Surrogate-model predictions

When hexagonal Be(0001) on a TaN(10-10) (P-6m2) substrate is calculated with ML-estimated r2SCAN+rVV10, the ideal work of separation is 1.9 J/m2.
We ran ML-estimated r2SCAN+rVV10 on P4/nmm ZrS(001) on R-3 Mo3Te4(10-11) and found that its ideal work of separation is 0.7 J/m2.
When bcc Cr(110) on a cubic Laves phase YRh2(100) substrate is calculated with ML-estimated r2SCAN+rVV10, the ideal work of separation is 3.7 J/m2.
When hexagonal NiSb(0001) on a trigonal ZrTe2(0001) substrate is calculated with ML-estimated r2SCAN+rVV10, the ideal work of separation is 2 J/m2.
When orthorhombic Ru5Si3(110) on a cubic Cu3NbS4(110) substrate is calculated with ML-estimated r2SCAN+rVV10 (remark: this method failed a lab check: work of separation), the ideal work of separation is 1.8 J/m2.
We ran ML-estimated r2SCAN+rVV10 on CuAu(101) on Ni2B(112) (CuAl2 structure) (remark: this method has passed no lab check, and failed one on pairs that react) and found that its ideal work of separation is 3 J/m2.
When hexagonal SrAgP(10-10) on a rhombohedral RbErS2(10-14) substrate is calculated with ML-estimated r2SCAN+rVV10, the ideal work of separation is 0.7 J/m2.
We ran ML-estimated r2SCAN+rVV10 on cubic LaSn3(110) on a fcc Cu(110) substrate and found that its ideal work of separation is 2.2 J/m2.
When tetragonal MnAl(001) on a tetragonal Sr2Nb5O9(001) substrate is calculated with ML-estimated r2SCAN+rVV10, the ideal work of separation is 1.8 J/m2.
We ran ML-estimated r2SCAN+rVV10 on V(110) on a layered boron nitride-type BN(0001) substrate (remark: this method failed its lab check) and found that its ideal work of separation is 1.1 J/m2.
When Ta(110) on a Pd2Si(11−21) substrate is calculated with ML-estimated r2SCAN+rVV10 (remark: this method has passed no lab check, and failed one on pairs that react), the ideal work of separation is 4 J/m2.
We ran ML-estimated r2SCAN+rVV10 on tetragonal Mn3Ga(001) on a monoclinic As2Te3(001) substrate (remark: this method failed a lab check: work of separation) and found that its ideal work of separation is 2.4 J/m2.
We ran ML-estimated r2SCAN+rVV10 on orthorhombic Ir2Si(001) on a tetragonal Nb3Si(100) substrate and found that its ideal work of separation is 4.5 J/m2.
When half-Heusler YNiSb(110) on an orthorhombic GeSe(100) substrate is calculated with ML-estimated r2SCAN+rVV10, the ideal work of separation is 1.1 J/m2.
When Zr(0001) on a Nb2C(0001) substrate is calculated with ML-estimated r2SCAN+rVV10 (remark: this method has passed no lab check, and failed one on pairs that react), the ideal work of separation is 4.5 J/m2.
We ran ML-estimated r2SCAN+rVV10 on rhombohedral Bi2Se3(0001) on a cubic ZrO2(110) substrate and found that its ideal work of separation is 0.5 J/m2.
We ran ML-estimated r2SCAN+rVV10 on R-3m NaErS2(10-14) on P42/nmc HfO2(001) and found that its ideal work of separation is 0.8 J/m2.
When orthorhombic K2Se3(100) on a P-AuBr(001) substrate is calculated with ML-estimated r2SCAN+rVV10, the ideal work of separation is 0.2 J/m2.
We ran ML-estimated r2SCAN+rVV10 on cubic HfW2(111) on a trigonal HfTe2(0001) substrate and found that its ideal work of separation is 1.9 J/m2.
We ran ML-estimated r2SCAN+rVV10 on tetragonal Cu2HgSiTe4(001) on an orthorhombic MoO3(100) substrate and found that its ideal work of separation is 0.4 J/m2.
When cubic InP(110) on a rhombohedral KYS2(0001) substrate is calculated with ML-estimated r2SCAN+rVV10, the ideal work of separation is 0.2 J/m2.
We ran ML-estimated r2SCAN+rVV10 on hexagonal PtSb(10-11) on a tetragonal HgCdTe2(001) [zincblende (100)] substrate (remark: this method failed a lab check: work of separation) and found that its ideal work of separation is 0.9 J/m2.
We ran ML-estimated r2SCAN+rVV10 on fcc Cu(111) on a M-GdNbO4(010) substrate (remark: this method failed a lab check: work of separation) and found that its ideal work of separation is 0.8 J/m2.
When hexagonal ZrB2(0001) on an orthorhombic PtF4(100) substrate is calculated with ML-estimated r2SCAN+rVV10 (remark: this method failed a lab check: work of separation), the ideal work of separation is 7.1 J/m2.
When cubic Ge(100) on an orthorhombic AgCuS(110) substrate is calculated with ML-estimated r2SCAN+rVV10, the ideal work of separation is 1.6 J/m2.
We ran ML-estimated r2SCAN+rVV10 on orthorhombic Ti6Ge5(110) on a 3C-Ag(111) substrate and found that its ideal work of separation is 2.3 J/m2.
When Fm-3m Cu(100) on P21 HfZrO4(10-2) [ferroelectric hafnia (210)] is calculated with ML-estimated r2SCAN+rVV10 (remark: this method failed a lab check: work of separation), the ideal work of separation is 1.2 J/m2.
When Ag(001) on a Si-ended Mo5Si3(110) substrate is calculated with ML-estimated r2SCAN+rVV10 (remark: this method has passed no lab check, and failed one on pairs that react), the ideal work of separation is 2 J/m2.
When R-3m LiPb(10-11) on Pm-3m YB6(111) is calculated with ML-estimated r2SCAN+rVV10, the ideal work of separation is 1.1 J/m2.
When P21/c MoO2(10-1) on Ibam SiS2(100) is calculated with ML-estimated r2SCAN+rVV10 (remark: this method failed a lab check: work of separation), the ideal work of separation is 0.2 J/m2.
We ran ML-estimated r2SCAN+rVV10 on P-3m1 MgI2(0001) on C2/c ZnSiO3(100) and found that its ideal work of separation is 0.4 J/m2.
When hexagonal Mo2GaC(10-10) on a tetragonal NbPd3(112) substrate is calculated with ML-estimated r2SCAN+rVV10, the ideal work of separation is 2.5 J/m2.